ML-r2SCAN+rVV10 gives AuSi2Te2 [C2/c, #15] a ρ of 6.38 g/cm3.